Machine-learning estimates, not calculations

## zinc(II) selenide (ZnSe), vacancy-mediated Fe diffusion on the Zn sublattice, q=0
estimated DFT (r2SCAN) results
migration barrier: 1.44 eV

## β-gallium(III) oxide, B hopping between interstitial positions, q=-1
ML-DFT (r2SCAN) results
migration barrier: 1.6 eV

## bixbyite yttria, vacancy-mediated Te diffusion on the O sublattice, q=-2
ML-predicted DFT (r2SCAN) results
migration barrier: 3.09 eV

## magnesia (MgO), vacancy-mediated Re diffusion on the Mg sublattice, q=-1
surrogate DFT (r2SCAN) results
migration barrier: 3.01 eV